Properties predicted by machine learning:

Calculations on LiTl(CN)4 [I41/a] with ML-r2SCAN shifted to the HSE06 gap yield an optical absorption edge at 1 μm⁻¹ (direct transitions only) of 7.33 eV.
With ML-r2SCAN+rVV10 shifted to the HSE06 gap, we obtain for Ba3Se2S [Immm] an optical absorption edge at 1 μm⁻¹ (direct transitions only) of 3.12 eV.
With ML-r2SCAN shifted to the HSE06 gap, we obtain for Ba3TaN3I2 [P-3] an optical absorption edge at 1 μm⁻¹ (direct transitions only) of 3.65 eV.
With ML-r2SCAN+rVV10 shifted to the HSE06 gap, we obtain for KNa2SbBr6 [R3] an optical absorption edge at 1 μm⁻¹ (direct transitions only) of 3.98 eV.
With ML-r2SCAN shifted to the HSE06 gap, we obtain for Na5Tb4Si4O16F [I-4] an optical absorption edge at 1 μm⁻¹ (direct transitions only) of 7.01 eV.
With ML-r2SCAN+rVV10 shifted to the HSE06 gap, we obtain for NiP2S6 [C2] an optical absorption edge at 1 μm⁻¹ (direct transitions only) of 1.13 eV.
Calculations on Sr3ZnPdO6 [P21/c] with ML-r2SCAN shifted to the HSE06 gap yield an optical absorption edge at 1 μm⁻¹ (direct transitions only) of 3.73 eV.
With ML-r2SCAN+rVV10 shifted to the HSE06 gap, we obtain for Cu2Te9H14C2S9 [P-1] an optical absorption edge at 1 μm⁻¹ (direct transitions only) of 1.67 eV.
With ML-r2SCAN+rVV10 shifted to the HSE06 gap, we obtain for C14H8Sr2O6U [P-1] an optical absorption edge at 1 μm⁻¹ (direct transitions only) of 3.63 eV.
Calculations on C5H5N5O2 [P-1] with ML-r2SCAN+rVV10 shifted to the HSE06 gap yield an optical absorption edge at 1 μm⁻¹ (direct transitions only) of 2.72 eV.
With ML-r2SCAN shifted to the HSE06 gap, we obtain for Sr3TeO6 [R-3] an optical absorption edge at 1 μm⁻¹ (direct transitions only) of 5.49 eV.
With ML-r2SCAN+rVV10 shifted to the HSE06 gap, we obtain for Rb4InI5 [I4/mmm] an optical absorption edge at 1 μm⁻¹ (direct transitions only) of 2.53 eV.
Calculations on BaThCdPbO6 [C2/m] with ML-r2SCAN shifted to the HSE06 gap+SOC yield an optical absorption edge at 1 μm⁻¹ (direct transitions only) of 3.12 eV.
Calculations on BaAsS3 [P1] with ML-r2SCAN shifted to the HSE06 gap yield an optical absorption edge at 1 μm⁻¹ (direct transitions only) of 2.78 eV.
Calculations on Sr5CoAg2W2O14 [Pmma] with ML-r2SCAN shifted to the HSE06 gap yield an optical absorption edge at 1 μm⁻¹ (direct transitions only) of 1.47 eV.
Calculations on Nb4S10 [P-1] with ML-r2SCAN+rVV10 shifted to the HSE06 gap yield an optical absorption edge at 1 μm⁻¹ (direct transitions only) of 1.20 eV.
With ML-r2SCAN+rVV10 shifted to the HSE06 gap, we obtain for Rb2BaUS4 [P2/m] an optical absorption edge at 1 μm⁻¹ (direct transitions only) of 2.75 eV.
Calculations on Tl3Sc2Br9 [P321] with ML-r2SCAN+rVV10 shifted to the HSE06 gap yield an optical absorption edge at 1 μm⁻¹ (direct transitions only) of 4.12 eV.
With ML-r2SCAN shifted to the HSE06 gap, we obtain for Cs3KRbIO6 [Pm] an optical absorption edge at 1 μm⁻¹ (direct transitions only) of 4.30 eV.
With ML-r2SCAN+U shifted to the HSE06 gap, we obtain for Ba3RhNp2O9 [Cm] an optical absorption edge at 1 μm⁻¹ (direct transitions only) of 2.48 eV.
Calculations on C9H23N3Si [P-1] with ML-r2SCAN+rVV10 shifted to the HSE06 gap yield an optical absorption edge at 1 μm⁻¹ (direct transitions only) of 5.76 eV.
Calculations on Hg3SeI3Br4 [P1] with ML-r2SCAN+U+rVV10 shifted to the HSE06 gap yield an optical absorption edge at 1 μm⁻¹ (direct transitions only) of 2.38 eV.
Calculations on KAsN2O8 [P-3] with ML-r2SCAN shifted to the HSE06 gap yield an optical absorption edge at 1 μm⁻¹ (direct transitions only) of 5.47 eV.
Calculations on Sr3Ca3Br6N2 [P21/m] with ML-r2SCAN+rVV10 shifted to the HSE06 gap yield an optical absorption edge at 1 μm⁻¹ (direct transitions only) of 3.83 eV.